Estimated by a model fitted to DFT

With ML-predicted HSE06, we obtain for substitutional C on the Si site with an interstitial Cl atom as its nearest neighbour in 4H-SiC a fixed-charge binding energy (q = -1) of 0.92 eV.

Calculations on a complex of Ca at a Ga site and a Re_Ga substitution in beta-Ga2O3 [C2/m] with surrogate HSE06 yield an energy released by the reaction Ca_Ga(-1) + Re_Ga(+4) → Ca_Ga–Re_Ga(+3) of 1.43 eV.

With ML-HSE06, we obtain for substitutional La on the Zr site immediately neighbouring the Cu_Zr substitutional defect in monoclinic ZrO2 a binding energy (positive if they attract) (Cu_Zr(0) + La_Zr(0) → Cu_Zr–La_Zr(0)) of 1.44 eV.

With ML-estimated HSE06, we obtain for the 1NN complex of Li at a site normally held by Hf with the V_O defect in monoclinic HfO2 [P21/c] a complex binding energy, Li_Hf(-3) + v_O(0) → Li_Hf–v_O(-3) of 0.22 eV.

With ML-estimated HSE06, we obtain for a single Al atom replacing W immediately neighbouring Re substituting for W in 2H-WS2 [P63/mmc] a binding energy (positive if they attract) (Al_W(-2) + Re_W(+1) → Al_W–Re_W(-1)) of 0.97 eV.

Calculations on a complex of molybdenum substituting for indium and a Ni_i interstitial in bixbyite In2O3 [Ia-3] with surrogate HSE06 yield a binding energy (positive if they attract) (Fermi level at the conduction band's bottom) of 0.28 eV.

Calculations on P on the Al sublattice and a single Ba atom replacing Al side by side in theta-Al2O3 [C2/m] with ML-estimated HSE06 yield a binding energy for E_F pinned at mid-gap of 1.58 eV.

With estimated HSE06, we obtain for the Na_Zn-Ti_Zn pair in crystalline InGaZnO4, with Ga and Zn ordered in rows a binding energy of the +1 complex of 0.85 eV.

With ML-predicted HSE06, we obtain for the first-neighbour pair formed by a single Mn interstitial and substitutional Ga on the Al site in wurtzite AlN a binding energy for Ga_Al(0) + Mn_i(+1) → Ga_Al–Mn_i(+1) of 0.1 eV.

Calculations on a complex of calcium replacing a gallium atom and germanium on the gallium site in zinc-blende GaAs [F-43m] with ML-predicted HSE06 yield a binding energy (positive if they attract) (between neutral defects) of 1.67 eV.

With surrogate HSE06, we obtain for a Sn_Si substitution beside substitutional La on the Si sublattice in β-Si3N4 a binding energy (positive if they attract) (La_Si(-1) + Sn_Si(0) → La_Si–Sn_Si(-1)) of -0.04 eV.

Calculations on a complex of substitutional In on the C sublattice and substitutional Sr on the C sublattice in diamond with ML-predicted HSE06 yield a binding energy associated with In_C(0) + Sr_C(+2) → In_C–Sr_C(+2) of 5.75 eV.

With ML-HSE06, we obtain for Zn on Si's site next to interstitial F in α-quartz SiO2 a fixed-charge binding energy (q = -2) of 0.13 eV.

With surrogate HSE06, we obtain for C on As's site next to Ta on B's site in zinc-blende BAs a binding energy evaluated at mid-gap of 1.43 eV.

With ML-estimated HSE06, we obtain for substitutional Hf on the Sn sublattice beside a Ge atom occupying a Sn site in rutile SnO2 a stabilization energy of the pair in Ge_Sn(0) + Hf_Sn(0) → Ge_Sn–Hf_Sn(0) of 0.06 eV.

Calculations on a complex of iodine replacing a fluorine atom and zinc in place of one calcium atom in CaF2 [Fm-3m] with ML-predicted HSE06 yield a E_B (neutral) of 1.45 eV.

Calculations on Nb on Ge's site next to interstitial K in germanium with ML-HSE06 yield a charge-neutral pair binding energy of 0.65 eV.

Calculations on germanium at a gallium site next to yttrium in place of one gallium atom in hexagonal GaN with ML-predicted HSE06 yield a binding energy of the complex formed via Ge_Ga(+1) + Y_Ga(0) → Ge_Ga–Y_Ga(+1) of 0.06 eV.

With ML-estimated HSE06, we obtain for Ni on Mo's site next to Re on Mo's site in 2H-MoS2 a stabilization energy of the pair in Ni_Mo(-3) + Re_Mo(0) → Ni_Mo–Re_Mo(-3) of 0.64 eV.

Calculations on a nearest-neighbor pair of substitutional Ga on the Si sublattice and substitutional As on the Ge sublattice in SiGe, ordered as zinc blende (the real alloy is random) with estimated HSE06 yield an equilibrium binding energy at the valence band's top of 0.63 eV.

With ML-HSE06, we obtain for the Al_Ge-Cl_O pair in rutile GeO2 [P42/mnm] an association energy for Al_Ge(-1) + Cl_O(+1) → Al_Ge–Cl_O(0) of 0.66 eV.

Calculations on the Hf_Zn-La_Zn pair in wurtzite ZnO with surrogate HSE06 yield a binding energy (positive if they attract) (Fermi level at mid-gap) of -0.77 eV.

Calculations on an interstitial Cr atom paired with a single Mn interstitial at nearest-neighbour distance in silicon with ML-predicted HSE06 yield a binding energy for Cr_i(+1) + Mn_i(0) → Cr_i–Mn_i(+1) of 0.94 eV.

With ML-HSE06, we obtain for a complex of the Mg_Hf substitutional defect and the Ta-on-Zr substitution at nearest-neighbour separation in Hf0.5Zr0.5O2 in hafnia's polar orthorhombic form, with Hf and Zr in alternate (001) planes a binding energy at E_F = the host's own trapped hole's level of 0.15 eV.

With estimated HSE06, we obtain for Ti occupying one Y site in the first coordination shell of one Mn atom in an interstitial position in cubic Y2O3 [Ia-3] a binding energy (positive if they attract) (Ti_Y(+1) + Mn_i(0) → Ti_Y–Mn_i(+1)) of 0.77 eV.

Calculations on the first-neighbour pair formed by As occupying one Al site and substitutional C on the La site in rhombohedral LaAlO3 with surrogate HSE06 yield a pair binding energy at total charge -3 of 1.61 eV.

Calculations on O on the N sublattice in the first coordination shell of Hf on the Si sublattice in sinoite (Si2N2O) with estimated HSE06 yield a pair binding energy (Hf_Si(0) + O_N(+1) → Hf_Si–O_N(+1)) of 0.74 eV.

With ML-predicted HSE06, we obtain for one Al atom in place of a host In atom and Al on the In sublattice side by side in zinc-blende InP a charge-conserving binding energy for Al_In(0) + Al_In(0) → Al_In–Al_In(0) of -0.1 eV.

Calculations on Cu at an interstitial site paired with interstitial H at nearest-neighbour distance in hexagonal La2O3 with surrogate HSE06 yield a binding energy of the complex formed via Cu_i(-1) + H_i(-1) → Cu_i–H_i(-2) of 0.15 eV.

With ML-HSE06, we obtain for Na on Si's site next to a vacancy of Hf in hafnon, HfSiO4 an energy lowering upon pairing, Na_Si(+1) + v_Hf(0) → Na_Si–v_Hf(+1) of 3.55 eV.

With ML-HSE06, we obtain for the nearest-neighbour pair of the Be vacancy and interstitial Ni in wurtzite BeO [P63mc] a pair binding energy (v_Be(0) + Ni_i(+2) → v_Be–Ni_i(+2)) of 2.04 eV.

With surrogate HSE06, we obtain for the Cu interstitial directly beside C on the O sublattice in tetragonal SrTiO3 a pair binding energy (C_O(+6) + Cu_i(+2) → C_O–Cu_i(+8)) of -0.3 eV.